Learned estimates of DFT results for materials that may not exist (not simulated directly)

When Li4Co3F [P63/mmc, No. 194] is calculated with ML-r2SCAN+rVV10, the modulus of rigidity is 42.0 GPa.
We ran ML-DFT (r2SCAN) on GaFe9Cu4Ge6 [Pmm2, No. 25] and found that its modulus of rigidity is 62 GPa.
We ran ML-r2SCAN+U on Zn3Ga7O13F [R3c] and found that its modulus of rigidity is 77 GPa.
We ran ML-DFT (r2SCAN) on YGaAl2 [P4/mmm, No. 123] and found that its modulus of rigidity is 61 GPa.
We ran ML-DFT (r2SCAN) on La4NiIr [C2/m, No. 12] and found that its modulus of rigidity is 12.1 GPa.
We ran ML-DFT (r2SCAN) on SrCaZn2Rh [P4/mmm, No. 123] and found that its modulus of rigidity is 22.5 GPa.
When Ca2V2O7 (calcium pyrovanadate) [Fd-3m, No. 227] is calculated with ML-r2SCAN+rVV10, the modulus of rigidity is 100 GPa.
When V6YRh [Cmmm, No. 65] is calculated with ML-DFT (r2SCAN), the modulus of rigidity is 48.5 GPa.